Estimated by a model fitted to DFT

[estimated HSE] monoclinic hafnium oxide in P21/c, monoclinic, K–S defect pair (K_i–S_O): pair binding energy for (S_O–K_i)^{+7} from S_O^{+6} + K_i^{+1} (positive if bound) = -1.09 eV